Approximate values: calculated results with some random noise added.

Applied to α-CdP₂(100)/cubic Y₂O₃(110), approximate r2SCAN+rVV10 with HSE06 band edges gives the valence band offset ΔE_v (positive if lower in the substrate) as 2.62 eV.
Estimated binding energy (neutral defects, > 0 is attractive) for a F_{C}-Sc_{Si} pair in 4H-silicon carbide (P6₃mc, #186) (approximate HSE06 hybrid DFT): about 4.3 eV.
For a N_{O}-P_{Si} pair in zircon (ZrSiO₄) (remark: the host may rearrange around N_O–P_Si(+3)), we find the approximate PBE0 (+3/+2) charge transition level above the VBM to be 0.84 eV.
The table lists the approximate HSE06 hybrid DFT binding energy (neutral defects, > 0 is attractive) for In on Hf's site next to Sr on Hf's site in monoclinic HfO2 (P21/c) (remark: the host may rearrange around In_Hf–Sr_Hf(0); the host may rearrange around Sr_Hf(0)) as 0.63 eV.
In this work, the φ_Bp for PdGa5 on GaAs(110) (remark: this method failed its lab check) at the approximate r2SCAN with HSE06 band edges level is 0.15 eV.
The approximate r2SCAN+rVV10 with HSE06 band edges result for the valence band offset ΔE_v (positive if lower in the top layer) of a ZrSe₂/MoₓW₁₋ₓTe₂ (x = 0.5) heterobilayer (remark: unreliable, as it has next to no gap; this method failed a lab check: barrier for holes) is 0.64 eV.
Evaluating the energy change on moving the impurity from bulk germanium to the interface for Ge on (110) Si with In substitution for either Ge or Si at the interface (0.8×10¹⁴/cm²) with approximate r2SCAN meta-GGA gives 0.02 eV.
Checked the approximate HSE06 hybrid DFT (0/−1) charge transition level above the VBM for the La_{Zr} defect in HZO (Pc, #7, modeled as an ordered alloy) and got about -0.02 eV.
With exchange and correlation described by approximate HSE06 hybrid DFT, the binding energy (neutral defects, > 0 is attractive) for a Mg_{Ga}-N_{P} pair in zinc-blende gallium phosphide (F4̄3m, #216) is about 0.72 eV.
Estimated (0/−2) charge transition level above the VBM for a Na_{Ca}-Hᵢ pair in fluorite calcium fluoride (approximate HSE06 hybrid DFT): about 6.65 eV.
[approximate r2SCAN meta-GGA] The W_sep (unrelaxed) for the amorphous Al₂O₃/crystalline AlMo interface (remark: a learned potential made the glass) is about 2.20 J m-2.
The approximate HSE06 hybrid DFT prediction for the binding energy (E_F = E_v + E_g/2, > 0 is attractive) of a La_{Hf}-Nb_{Hf} pair in monoclinic hafnium oxide is 0.6 eV.
The value we adopt for the approximate r2SCAN (VASP, relaxed, k points: 3) bulk-to-site segregation energy of P for Si in plane 1 (site 6, with 4 Ti and 3 Si as neighbours) at a contact of amorphous Ti0.50Si0.50 on Si, wide sample 4 is about -0.83 eV.
With approximate r2SCAN meta-GGA, the segregation energy from bulk GaSb for Mn incorporated on the Ga sublattice at the InAs-on-GaSb(001) interface (1.33×10¹⁴/cm²) is -0.05 eV.
The predicted (+2/+1) charge transition level above the VBM for a Sc_{Hf}-W_{Hf} pair in monoclinic hafnium oxide (P2₁/c, #14), using approximate HSE06 hybrid DFT, is about 0.29 eV.
Here the conduction band offset ΔE_c (positive if lower in the first layer) for the Ge/Si₁₋ₓGeₓ (x = 0.46875) heterojunction (substrate: Si₀.₁₂₅Ge₀.₈₇₅(110)) is given by approximate HSE06+SOC as about -0.06 eV.
For the 3D migration energy barrier E_m of H migration by the interstitial mechanism in Al (Fm-3m, fcc), approximate r2SCAN meta-GGA yields 0.2 eV.
